According to ML-r2SCAN, GaRhZn2 (space group P4/mmm) has an intensity reflection coefficient at 550 nm of 48.3 %. At the ML-r2SCAN level, Ga12Ni3Ag4Pd21 (space group P-3m1) shows an intensity reflection coefficient at 550 nm of 56.6 %. According to ML-r2SCAN, DyPt4Al4 (space group P63/mmc) has an intensity reflection coefficient at 550 nm of 50.0 %. At the ML-r2SCAN level, Zr2IrZn (space group Amm2) shows an intensity reflection coefficient at 550 nm of 53.6 %. According to ML-r2SCAN, Y3Ru3Pd8 (space group Immm) has an intensity reflection coefficient at 550 nm of 58.2 %. According to ML-r2SCAN, Pd7SnBi2 (space group I4/mmm) has an intensity reflection coefficient at 550 nm of 62.3 %. According to ML-r2SCAN, Sr2HfMg11Cu2Ir2 (space group I-4m2) has an intensity reflection coefficient at 550 nm of 61.3 %. At the ML-r2SCAN level, TiGa2Si2Sn4Pd (space group P3) shows an intensity reflection coefficient at 550 nm of 61.9 %. According to ML-r2SCAN, YPt2B (space group P6222) has an intensity reflection coefficient at 550 nm of 48.2 %. At the ML-r2SCAN level, ZrVRe (space group Cmcm) shows an intensity reflection coefficient at 550 nm of 60.7 %. According to ML-r2SCAN, CaRhInSi2 (space group I-4m2) has an intensity reflection coefficient at 550 nm of 48.0 %. At the ML-r2SCAN level, ZrRu3B4 (space group Cmcm) shows an intensity reflection coefficient at 550 nm of 52.8 %. According to ML-r2SCAN, La5Ru3Al2 (space group I213) has an intensity reflection coefficient at 550 nm of 56.3 %. According to ML-r2SCAN, Mg2La7Sb2 (space group Imm2) has an intensity reflection coefficient at 550 nm of 53.6 %. At the ML-r2SCAN level, Mg24In8Ni3Pd21 (space group Cmmm) shows an intensity reflection coefficient at 550 nm of 59.8 %. According to ML-r2SCAN, Hf12Al8In9Se3 (space group P-43n) has an intensity reflection coefficient at 550 nm of 53.8 %. At the ML-r2SCAN level, NiIrSn4 (space group P4/mmm) shows an intensity reflection coefficient at 550 nm of 53.7 %. At the ML-r2SCAN level, YAg3Ga3 (space group P21/m) shows an intensity reflection coefficient at 550 nm of 60.1 %. At the ML-r2SCAN level, CrFe2Ag2Pd (space group Pm) shows an intensity reflection coefficient at 550 nm of 57.9 %. According to ML-r2SCAN, Al6Zn (space group R-3m) has an intensity reflection coefficient at 550 nm of 89.7 %. According to ML-r2SCAN, Mg5Al3 (space group I4/mcm) has an intensity reflection coefficient at 550 nm of 85.7 %. According to ML-r2SCAN, TaNb4Pt4P4 (space group I4/m) has an intensity reflection coefficient at 550 nm of 50.8 %. At the ML-r2SCAN level, Fe2Ni3P (space group R-3m) shows an intensity reflection coefficient at 550 nm of 56.7 %. At the ML-r2SCAN level, ZrCrGe (space group F-43m) shows an intensity reflection coefficient at 550 nm of 49.0 %. According to ML-r2SCAN, Zr3FeIr2Zn2In (space group Amm2) has an intensity reflection coefficient at 550 nm of 52.5 %. According to ML-r2SCAN, Ba2PdGa2 (space group C2/m) has an intensity reflection coefficient at 550 nm of 52.9 %. According to ML-r2SCAN, Er5LaAl6 (space group Immm) has an intensity reflection coefficient at 550 nm of 61.7 %. According to ML-r2SCAN, PdPt2U (space group Imma) has an intensity reflection coefficient at 550 nm of 53.1 %. At the ML-r2SCAN level, BaTi4AlP2Pd3 (space group Cmc21) shows an intensity reflection coefficient at 550 nm of 49.1 %. At the ML-r2SCAN level, Sc2CuGe2 (space group P4/mbm) shows an intensity reflection coefficient at 550 nm of 47.2 %. According to ML-r2SCAN, AgCd3 (space group Pmm2) has an intensity reflection coefficient at 550 nm of 77.2 %. According to ML-r2SCAN, Ba4Al6Fe2Ge3Pt5 (space group Ibam) has an intensity reflection coefficient at 550 nm of 49.6 %.